cubic CdS(110) on a K2MgH4(001) substrate was studied in ML-r²SCAN+rVV10 with HSE06 band edges, where its valence offset (film less substrate) equals 0.38 eV. rhombohedral InSe(0001) on a ZrS2(0001) substrate was studied in ML-r²SCAN+rVV10 with HSE06 band edges, where its valence offset (film less substrate) equals 1.10 eV. MgBr2(0001) on a Si(100) substrate, fit 2 was studied in ML-r²SCAN+rVV10 with HSE06 band edges, where its valence offset (film less substrate) equals -2.96 eV. Within ML-r²SCAN+rVV10 with HSE06 band edges, GeS(100) on a tetragonal BaTiO3(100) substrate is found to have a valence offset (film less substrate) of 2.45 eV. Within ML-r²SCAN+rVV10 with HSE06 band edges, B(10-11) on a PbS(111) substrate, fit 2 is found to have a valence offset (film less substrate) of 0.39 eV. Within ML-r²SCAN+rVV10 with HSE06 band edges, RbNdSe2(0001) on a ZnTe(110) substrate (remark: 4f levels left out) is found to have a valence offset (film less substrate) of 1.90 eV. Fm-3m KBr(100) on R3m BaTiO3(11-20) was studied in ML-r²SCAN+rVV10 with HSE06 band edges, where its valence offset (film less substrate) equals -0.02 eV. Within ML-r²SCAN+rVV10 with HSE06 band edges, Cmcm DyCl3(021) on P3221 SiO2(10-11), fit 2 (remark: 4f levels left out) is found to have a valence offset (film less substrate) of 1.45 eV. RbI(100) on a PtP2(110) substrate was studied in ML-r²SCAN+rVV10 with HSE06 band edges, where its valence offset (film less substrate) equals -1.43 eV. Within ML-r²SCAN+rVV10 with HSE06 band edges, Ca2Ga2O5(010) on a GaSb(110) substrate, fit 3 is found to have a valence offset (film less substrate) of -3.02 eV. Within ML-r²SCAN+rVV10 with HSE06 band edges, P-4m2 HgCdTe2(100) [zincblende (110)] on P-3m1 CaMg2Bi2(10-11) is found to have a valence offset (film less substrate) of -1.01 eV. BaB2Se6(001) on a trigonal La2O3(0001) substrate was studied in ML-r²SCAN+rVV10 with HSE06 band edges, where its valence offset (film less substrate) equals 0.60 eV.